Properties predicted by machine learning for known or invented materials.

In0.4375Al0.25Ga0.3125As0.4375Sb0.5625/InP0.75Sb0.25 on AlSb(001) by ML-HSE06 + spin-orbit coupling (remark: this method failed a lab check) => valence band step from InP₀.₇₅Sb₀.₂₅ to In₀.₄₃₇₅Al₀.₂₅Ga₀.₃₁₂₅As₀.₄₃₇₅Sb₀.₅₆₂₅ 0.19 eV
In₀.₉₃₇₅Al₀.₀₆₂₅As₀.₃₇₅P₀.₆₂₅/GaAsSb (Sb fraction 0.1875) on a (110) InP substrate by ML-HSE06 + spin-orbit coupling (remark: this method failed a lab check) => valence band step from GaAs₀.₈₁₂₅Sb₀.₁₈₇₅ to In₀.₉₃₇₅Al₀.₀₆₂₅As₀.₃₇₅P₀.₆₂₅ -0.49 eV
Al₀.₅₆₂₅Ga₀.₄₃₇₅As₀.₈₇₅Sb₀.₁₂₅/In₀.₂₅Al₀.₇₅As₀.₆₈₇₅Sb₀.₃₁₂₅ on a (001) AlAs substrate by ML-HSE06 + spin-orbit coupling (remark: this method failed a lab check) => valence band step from In₀.₂₅Al₀.₇₅As₀.₆₈₇₅Sb₀.₃₁₂₅ to Al₀.₅₆₂₅Ga₀.₄₃₇₅As₀.₈₇₅Sb₀.₁₂₅ -0.31 eV
In0.1875Ga0.8125As/In0.5625Al0.4375As0.75P0.25 on In0.8125Al0.1875As(001) by ML-HSE06 + spin-orbit coupling (remark: this method failed a lab check) => valence band step from In₀.₅₆₂₅Al₀.₄₃₇₅As₀.₇₅P₀.₂₅ to In₀.₁₈₇₅Ga₀.₈₁₂₅As 0.42 eV
SiGe (Ge fraction 0.5)/Si₀.₂₅Ge₀.₆₈₇₅Sn₀.₀₆₂₅ on a (001) Si₀.₅₆₂₅Ge₀.₄₃₇₅ substrate by ML-HSE06 + spin-orbit coupling (remark: this method failed a lab check) => valence band step from Si₀.₂₅Ge₀.₆₈₇₅Sn₀.₀₆₂₅ to Si₀.₅Ge₀.₅ -0.43 eV
GaAs/In₀.₃₇₅Ga₀.₆₂₅As₀.₅₆₂₅P₀.₄₃₇₅ on a (001) Al₀.₄₃₇₅Ga₀.₅₆₂₅As substrate by ML-HSE06 + spin-orbit coupling (remark: this method failed a lab check) => valence band step from In₀.₃₇₅Ga₀.₆₂₅As₀.₅₆₂₅P₀.₄₃₇₅ to GaAs 0.11 eV
InSb/ZnCdTe (Zn fraction 0.1875) on a (110) CdTe substrate by ML-HSE06 + spin-orbit coupling (remark: this method failed a lab check) => valence band step from Zn₀.₁₈₇₅Cd₀.₈₁₂₅Te to InSb 0.72 eV
GeSn (Sn fraction 0.03125)/SiGe (Ge fraction 0.71875) on a (001) As substrate by ML-HSE06 + spin-orbit coupling (remark: this method failed a lab check) => valence band step from Si₀.₂₈₁₂₅Ge₀.₇₁₈₇₅ to Ge₀.₉₆₈₇₅Sn₀.₀₃₁₂₅ 0.28 eV
Al0.375Ga0.625N/CdSe on In0.25Ga0.75N(0001) by ML-HSE06 + spin-orbit coupling (remark: this method failed a lab check) => valence band step from CdSe to Al₀.₃₇₅Ga₀.₆₂₅N -0.43 eV
InGaAs (In fraction 0.75)/InP on a (001) InAs substrate by ML-HSE06 + spin-orbit coupling (remark: this method failed a lab check) => valence band step from InP to In₀.₇₅Ga₀.₂₅As 0.31 eV
GaN/In₀.₀₆₂₅Al₀.₈₁₂₅Ga₀.₁₂₅N on a (0001) AlN substrate by ML-HSE06 + spin-orbit coupling (remark: this method failed a lab check) => valence band step from In₀.₀₆₂₅Al₀.₈₁₂₅Ga₀.₁₂₅N to GaN 0.63 eV
InGaSb (In fraction 0.125)/AlGaSb (Al fraction 0.75) on a (001) GaSb substrate by ML-HSE06 + spin-orbit coupling (remark: this method failed a lab check) => valence band step from Al₀.₇₅Ga₀.₂₅Sb to In₀.₁₂₅Ga₀.₈₇₅Sb 0.38 eV
InGaAs (In fraction 0.4375)/In₀.₅Al₀.₅As₀.₅₆₂₅Sb₀.₄₃₇₅ on a (110) InP substrate by ML-HSE06 + spin-orbit coupling (remark: this method failed a lab check) => valence band step from In₀.₅Al₀.₅As₀.₅₆₂₅Sb₀.₄₃₇₅ to In₀.₄₃₇₅Ga₀.₅₆₂₅As -0.31 eV
HgCdTe (Hg fraction 0.5625)/CdTe on a (001) CdTe substrate by ML-HSE06 + spin-orbit coupling (remark: this method failed a lab check) => valence band step from CdTe to Hg₀.₅₆₂₅Cd₀.₄₃₇₅Te 0.28 eV
GaAsSb (Sb fraction 0.25)/MgS on a (110) Si substrate by ML-HSE06 + spin-orbit coupling (remark: this method failed a lab check) => valence band step from MgS to GaAs₀.₇₅Sb₀.₂₅ 2.54 eV
GaAsSb (Sb fraction 0.875)/In₀.₅Al₀.₂₅Ga₀.₂₅P on a (001) Al₀.₈₁₂₅Ga₀.₁₈₇₅As substrate by ML-HSE06 + spin-orbit coupling (remark: this method failed a lab check) => valence band step from In₀.₅Al₀.₂₅Ga₀.₂₅P to GaAs₀.₁₂₅Sb₀.₈₇₅ 1.61 eV
Cd0.625Mg0.375S/Hg0.25Zn0.5Cd0.25S on GaAs(001) by ML-HSE06 + spin-orbit coupling (remark: this method failed a lab check) => valence band step from Hg₀.₂₅Zn₀.₅Cd₀.₂₅S to Cd₀.₆₂₅Mg₀.₃₇₅S -0.44 eV
CdS/Al0.875Ga0.125As0.9375Sb0.0625 on InP(001) by ML-HSE06 + spin-orbit coupling (remark: this method failed a lab check) => valence band step from Al₀.₈₇₅Ga₀.₁₂₅As₀.₉₃₇₅Sb₀.₀₆₂₅ to CdS -1.27 eV
InAs/In₀.₆₂₅Al₀.₁₂₅Ga₀.₂₅As on a (001) GaSb substrate by ML-HSE06 + spin-orbit coupling (remark: this method failed a lab check) => valence band step from In₀.₆₂₅Al₀.₁₂₅Ga₀.₂₅As to InAs -0.06 eV
SiGe (Ge fraction 0.25)/SiGe (Ge fraction 0.0625) on a (001) Si₀.₂₅Ge₀.₇₅ substrate by ML-HSE06 + spin-orbit coupling (remark: this method failed a lab check) => valence band step from Si₀.₉₃₇₅Ge₀.₀₆₂₅ to Si₀.₇₅Ge₀.₂₅ 0.08 eV
Hg₀.₁₂₅Zn₀.₅Mg₀.₃₇₅S₀.₃₇₅Se₀.₆₂₅/ZnMgS (Zn fraction 0.0625) on a (001) ZnSe substrate by ML-HSE06 + spin-orbit coupling (remark: this method failed a lab check) => valence band step from Zn₀.₀₆₂₅Mg₀.₉₃₇₅S to Hg₀.₁₂₅Zn₀.₅Mg₀.₃₇₅S₀.₃₇₅Se₀.₆₂₅ 1.21 eV
InAlAs (In fraction 0.1875)/InAs on a (001) Al₀.₃₇₅Ga₀.₆₂₅Sb substrate by ML-HSE06 + spin-orbit coupling (remark: this method failed a lab check) => valence band step from InAs to In₀.₁₈₇₅Al₀.₈₁₂₅As -0.13 eV
AlGaSb (Al fraction 0.4375)/In₀.₅Al₀.₅As₀.₀₆₂₅Sb₀.₉₃₇₅ on a (001) InAs substrate by ML-HSE06 + spin-orbit coupling (remark: this method failed a lab check) => valence band step from In₀.₅Al₀.₅As₀.₀₆₂₅Sb₀.₉₃₇₅ to Al₀.₄₃₇₅Ga₀.₅₆₂₅Sb -0.07 eV
SiGe (Ge fraction 0.3125)/SiGe (Ge fraction 0.75) on a (110) Si₀.₂₅Ge₀.₇₅ substrate by ML-HSE06 + spin-orbit coupling (remark: this method failed a lab check) => valence band step from Si₀.₂₅Ge₀.₇₅ to Si₀.₆₈₇₅Ge₀.₃₁₂₅ -0.27 eV